Estimated by a model fitted to DFT

Compound	Functional	Remark	Work of separation [J/m^2]
cubic hafnium carbide (100)/rhombohedral PdCoO2(0001) stack	estimated r²SCAN+rVV10	-	3.88
Zn(0001) on W2B(101) (CuAl2 structure)	estimated r²SCAN+rVV10	this method has passed no lab check, and failed one on pairs that react	3.18
Fm-3m ZrN(100) on P41212 Ti5Si4(001)	estimated r²SCAN+rVV10	-	2.91
hexagonal LaCu2(10-10)/β-YSF(10-10) stack	estimated r²SCAN+rVV10	this method failed a lab check: work of separation	0.9
Fm-3m NdTe(100) on R-3m Ba2NF(10-14)	estimated r²SCAN+rVV10	this method failed a lab check: work of separation	0.78
cubic cadmium sulfide (100)/tetragonal cadmium germanium arsenide (100) stack	estimated r²SCAN+rVV10	-	1.5
tetragonal barium trisulfide (100)/tetragonal Sr4As2O(001) stack	estimated r²SCAN+rVV10	-	0.9
P63/mmc Zr2InN(0001) on R-3m Ba2NF(0001)	estimated r²SCAN+rVV10	this method failed a lab check: work of separation	1.34
cubic iron(II,III) oxide (110)/hexagonal Zr3Al3C5(0001) stack	estimated r²SCAN+rVV10	-	2.72
tetragonal zinc cyanamide (100)/paraelectric barium aluminate (0001) stack	estimated r²SCAN+rVV10	-	1.42
tetragonal tantalum arsenide (001)/fcc rhodium(111) stack	estimated r²SCAN+rVV10	-	6.11
tetragonal pentatantalum trisilicide (110)/cubic Sr3SnO(110) stack	estimated r²SCAN+rVV10	-	1.79
fcc aluminum(111)/tetragonal barium orthoplumbate (112) stack	estimated r²SCAN+rVV10	this method failed a lab check: work of separation	2.7
skutterudite iridium triantimonide (110)/cubic ruthenium monosilicide (110) stack	estimated r²SCAN+rVV10	-	2.59
orthorhombic nickel monosilicide (011)/monoclinic magnesium tungstate (010) stack	estimated r²SCAN+rVV10	this method failed a lab check: work of separation	0.93
Fm-3m Pd(100) on Im-3m W(100)	estimated r²SCAN+rVV10	-	5.23
Pm-3m CoAl(110) on Fm-3m PrH2(111)	estimated r²SCAN+rVV10	-	1.95
R-3c LaCuO3(11-20) on Fm-3m Rh(100)	estimated r²SCAN+rVV10	-	2.85
bcc molybdenum(111)/cubic yttrium dihydride (111) stack	estimated r²SCAN+rVV10	-	2.34
Fm-3m Pt(111) on Cmcm LaRh(111)	estimated r²SCAN+rVV10	-	3.68
Cu3Au-type PaIr3(110)/cubic CoGa(110) stack	estimated r²SCAN+rVV10	-	4.67
4H-CdBr2(0001) [4H polytype]/rock-salt magnesium oxide (100) stack	estimated r²SCAN+rVV10	-	0.25
cubic HoTl(110)/rhombohedral CuRhO2(10-14) stack	estimated r²SCAN+rVV10	this method failed a lab check: work of separation	3.62
rhombohedral diyttrium carbide (0001)/rhombohedral silver indium oxide (01-12) stack	estimated r²SCAN+rVV10	this method failed a lab check: work of separation	3.72
cubic iron(110)/rhombohedral gallium oxide (10-11) stack	estimated r²SCAN+rVV10	this method failed a lab check: work of separation	2.33
I4/m Nb5Se4(100) on R-3m Sr2NI(0001)	estimated r²SCAN+rVV10	this method failed a lab check: work of separation	0.52
P63/mmc Os(0001) on R-3c ScBO3(10-14)	estimated r²SCAN+rVV10	this method failed a lab check: work of separation	1.13
Ce(001) on ZnO(11−20) (wurtzite structure)	estimated r²SCAN+rVV10	this method failed a lab check: a work of adhesion's change between two substrates	2.42
P42/mnm Ti2N(110) on P3121 Te(10-10)	estimated r²SCAN+rVV10	this method failed a lab check: work of separation	3.39
tetragonal MnPd(101)/antiperovskite Ti3InN(100) stack	estimated r²SCAN+rVV10	-	3.11
bcc potassium(100)/orthorhombic calcium chloride (010) stack	estimated r²SCAN+rVV10	this method failed a lab check: work of separation	0.27
orthorhombic Ti6Ge5(110)/C15 LuIr2(111) stack	estimated r²SCAN+rVV10	-	4.43